Approximate values: calculated results with some random noise added.

If approximate HSE06 + SOC is used for the junction between indium phosphide and In0.75Al0.25As0.3125P0.6875 on InP(001), the resulting valence band offset (first layer relative to the second layer) is -0.1 eV.
For a cadmium (0001)/tantalum carbide (001) stack, approximate r2SCAN+rVV10 gives the separation work as about 1.55 J m⁻².
If approximate HSE06 is used for Cl on Se's site next to a vacancy of W in 2H-WSe2 (P63/mmc) (remark: Cl_Se–v_W(-3) may not be converged; at or just beyond a band edge in HSE06), the resulting transition level ε(−3/−2) measured down from the CBM is about 0.33 eV.
Result for Sc migration by the vacancy mechanism in AlN (P63mc, wurtzite, on Al's site, paired with a vacancy of Al, charge -3), approximate HSE06 level, ΔE_m for migration in the (0 0 1) plane: 1.99 eV.
For N on O's site next to Ti on Zr's site in monoclinic ZrO2 (P21/c), the relative energy of the most stable configuration found at 3.88 Å separation (q = -1, closest pair set to zero) expected from approximate r2SCAN is about 0.09 eV.
[approximate HSE06 + SOC] The conduction band offset (second layer relative to the first layer) for ZnS0.0625Te0.9375/CdS0.375Se0.625 on ZnS0.0625Te0.9375(001) is -1.1 eV.
The p-type barrier height for YGa on SiGe(001) (remark: this method failed its lab check), according to approximate r2SCAN with HSE06 band edges, is about 0.5 eV.
For Mn migration by the vacancy mechanism in Cu (Fm-3m, fcc, on Cu's site, paired with a vacancy of Cu), the E_form(vacancy) expected from approximate r2SCAN is 1.1 eV.
For the F_O-N_O complex in bixbyite In2O3 (Ia-3, cubic), the transition level ε(+2/+3) measured from the VBM at the approximate PBE0 level of theory is about 1.41 eV.
For reference, the approximate r2SCAN free energy change per solute atom on segregation from the bulk to grain boundaries for the Ru(Ir) alloy at 900 K is 0.05 eV.
